To the reader: each result here is what a machine-learned model estimates the named functional would give, not a calculation or measurement. Some random noise has been added.

Surrogate DFT-HSE06 puts the pairing energy (neutral defects, > 0 is attractive) for a substitutional calcium impurity at the zinc site adjacent to a substitutional arsenic impurity at the oxygen site in wurtzite zinc monoxide (P63mc) at about -0.80 eV.
Using surrogate DFT-r2SCAN, we find that the relaxed work of adhesion for the Cu(111)/X1 oxyorthosilicate-type La2SiO5(100) junction incorporating 4.8 atoms of carbon per square nanometre (remark: not checked against measurements) is 0.6 J/m2.
We consider one molybdenum atom in an interstitial position in the interfacial region of CoSi/Si(110) (remark: an idealized interface), for which the surrogate DFT-r2SCAN segregation energy (energy change on moving the dopant from inside the semiconductor to its most stable interface site) is -2.9 eV.
The surrogate DFT-HSE06 value of the E_bind for neutral defects (energy cost of separating the pair) for an As–S defect pair (As_N–Sᵢ) in boron nitride (F4̄3m) is about 2.3 eV.
The surrogate r²SCAN+rVV10 number for the relaxed work of adhesion of the Ru(0001)/delafossite-type PdCoO2(01-12) stack with boron at 4.4 atoms per nm² between the layers (remark: this method has passed no lab check, and failed one on pairs that react) is 3.14 J/m2.
For the Te_Si substitutional defect sitting between the Ti2AlN film and the Si(110) surface (remark: an idealized interface), the surrogate DFT-r2SCAN segregation energy per atom (most stable interface position minus a position inside the semiconductor) is -1.6 eV.
Our surrogate DFT-HSE06 estimate of the binding energy of the added interstitial for the complex formed when the ruthenium interstitial joins a vacancy whose nearest neighbours include one Sn in Si (remark: all defects neutral) is 2.86 eV.
Going by surrogate DFT-r2SCAN, the segregation energy per dopant atom for an interface between Zr5Ge3 and SiGe(110) containing a single fluorine interstitial (remark: an idealized interface) should be about -1.3 eV.
Within the surrogate r²SCAN+rVV10 approximation, the separation energy per unit area (after relaxation, impurity kept on the side that minimizes the energy) for N-ended TaN(11-21) (ε-TaN type) coated with Cr(110), with aluminum at a coverage of 1/4 ML at the boundary (remark: this method has passed no lab check, and failed one on pairs that react) takes the value 2.6 J/m2.
The entry for the Au-Se pair (Auᵢ–Se_P) in indium phosphide (InP) records the surrogate DFT-HSE06 binding energy (positive if they attract) (between neutral defects) as about 0.91 eV.
With exchange and correlation described by surrogate DFT-HSE06, the association energy (energy cost of separating the pair) for neutral pair from neutral constituents for the platinum-bismuth pair (Pt_Si–Bi_Ge) in zincblende SiGe (F-43m, an ordered alloy) is 1.6 eV.
We consider antimony occupying one Mo site in the first coordination shell of a single gold atom replacing Mo in 1L-MoSe2, for which the surrogate DFT-HSE06 neutral-state binding energy is 1.1 eV.
In the case of bismuth at a site normally held by Si located at the SiGe(110)/SrSi boundary (remark: an idealized interface), the segregation energy from surrogate DFT-r2SCAN is -1.9 eV.
